Surrogate-model predictions

Within ML-HSE06 hybrid DFT, a defect pair of an aluminum atom occupying a hafnium lattice site and the nitrogen interstitial (Al_Hf–N_i) in monoclinic HfO2 in P21/c is found to have a binding energy (positive if they attract) (Fermi level at the conduction band's bottom) of -0.15 eV.

Y on Ga's site next to interstitial Ni in wurtzite GaN in P63mc was studied in ML-estimated HSE06 hybrid DFT, where its binding energy (positive if they attract) (between neutral defects) equals 0.21 eV.